Machine-learning estimates, not calculations

Calculations on rhombohedral NiS (10-11) deposited on monoclinic LaNbO4 (010) with ML-estimated r2SCAN+rVV10 (remark: this method failed a lab check: work of separation) yield a work of separation W_sep of 0.42 J/m2.
With ML-estimated r2SCAN+rVV10, we obtain for Imm2 Cu2SnTe3(101) on R-3m RbSmSe2(0001) (remark: this method failed a lab check: work of separation) a work of separation W_sep of 0.27 J/m2.
With ML-estimated r2SCAN+rVV10, we obtain for cubic HfB12 (100) deposited on cubic pyrochlore Ca2Ta2O7 (100) (remark: this method failed a lab check: work of separation) a work of separation W_sep of 1.31 J/m2.
Calculations on Ru (0001) in contact with SrMoO4 (001) with ML-estimated r2SCAN+rVV10 (remark: this method failed a lab check: a work of adhesion's change between two substrates) yield a work of separation W_sep of 0.99 J/m2.
With ML-estimated r2SCAN+rVV10, we obtain for cubic LaTe (100) deposited on hexagonal CuAlO2 (10-10) (remark: this method failed a lab check: work of separation) a work of separation W_sep of 0.73 J/m2.
Calculations on cubic SiC2N4 (111) deposited on tetragonal Ca4As2O (101) with ML-estimated r2SCAN+rVV10 yield a work of separation W_sep of 1.59 J/m2.
Calculations on Al (001) in contact with SrMoO4 (001) with ML-estimated r2SCAN+rVV10 (remark: this method failed a lab check: a work of adhesion's change between two substrates) yield a work of separation W_sep of 0.58 J/m2.
With ML-estimated r2SCAN+rVV10, we obtain for B2 PrHg (111) deposited on hexagonal BeO (0001)A (remark: this method failed a lab check: work of separation) a work of separation W_sep of 2.03 J/m2.
With ML-estimated r2SCAN+rVV10, we obtain for cubic CoAl (110) deposited on cubic CdSe (110) (remark: this method failed a lab check: work of separation) a work of separation W_sep of 1.37 J/m2.
Calculations on cubic HfW2 (110) deposited on tetragonal CuGaS2 (110) with ML-estimated r2SCAN+rVV10 (remark: this method failed a lab check: work of separation) yield a work of separation W_sep of 3.07 J/m2.
Calculations on I4/mcm TiSb2(112) on Pm-3m TaIr3(111) with ML-estimated r2SCAN+rVV10 yield a work of separation W_sep of 3.19 J/m2.
With ML-estimated r2SCAN+rVV10, we obtain for cubic Ir (110) deposited on hexagonal NbAu2 (11-20) a work of separation W_sep of 5 J/m2.
With ML-estimated r2SCAN+rVV10, we obtain for Cmcm Zr3AlN(001) on P-421c Pd4Se(100) a work of separation W_sep of 4.72 J/m2.
Calculations on P42/mnm TaO2(110) on Pnma Ni2Ge(100) with ML-estimated r2SCAN+rVV10 yield a work of separation W_sep of 1.53 J/m2.
Calculations on Fm-3m Ir(111) on Fm-3m LaH2(111) with ML-estimated r2SCAN+rVV10 yield a work of separation W_sep of 3.63 J/m2.
With ML-estimated r2SCAN+rVV10, we obtain for cubic MgAu (100) deposited on tetragonal NbP (103) a work of separation W_sep of 2.21 J/m2.
With ML-estimated r2SCAN+rVV10, we obtain for P4/mmm TiAlN2(110) [rock salt (100)] on Cmcm VB(001) a work of separation W_sep of 3.05 J/m2.
Calculations on tetragonal Cr5B3 (112) deposited on wurtzite-stannite Cu2HgSiS4 (010) with ML-estimated r2SCAN+rVV10 (remark: this method failed a lab check: work of separation) yield a work of separation W_sep of 2.38 J/m2.
Calculations on SiO2 (001) [P41212] deposited on zircon GdVO4 (110) with ML-estimated r2SCAN+rVV10 yield a work of separation W_sep of 2.05 J/m2.
With ML-estimated r2SCAN+rVV10, we obtain for tetragonal TaRu (110) deposited on tetragonal CuAu (001) a work of separation W_sep of 3.97 J/m2.
Calculations on monoclinic Li3TaO4 (001) deposited on cubic CrN (100) with ML-estimated r2SCAN+rVV10 yield a work of separation W_sep of 2.91 J/m2.
With ML-estimated r2SCAN+rVV10, we obtain for Pm-3m Ba3SnO(100) on Pnma Ru4Si3(010) a work of separation W_sep of 1.85 J/m2.
With ML-estimated r2SCAN+rVV10, we obtain for tetragonal InGaAs2 (112) [zincblende (110)] deposited on orthorhombic Pb2OClF (010) a work of separation W_sep of 0.53 J/m2.
Calculations on A15 Nb3Te (110) deposited on cubic Nb3Pt (110) with ML-estimated r2SCAN+rVV10 yield a work of separation W_sep of 6.26 J/m2.